Within ML-DFT-HSE06, the O vacancy (V_O) in MgZr2O5 (Cmcm, orthorhombic) (remark: further charges may be stable) is found to have a (+/0) CTL above the VBM of 4.5 eV.
Ti on the In site (Ti_In) in In2O3 (Ia-3, cubic) was studied in ML-DFT-r2SCAN (remark: further charges may be stable), where its (+/0) CTL above the VBM equals 2.5 eV.
Mn on the Mo site (Mn_Mo) in MoO2 (P3_221, trigonal) was studied in ML-PBE0 (remark: further charges may be stable), where its (+/0) CTL above the VBM equals 0.2 eV.
Within ML-r2SCAN with HSE06 band edges, Cl on the O site (Cl_O) in In3GaO6 (R-3, rhombohedral) (remark: further charges may be stable) is found to have a (+/0) CTL above the VBM of 2.9 eV.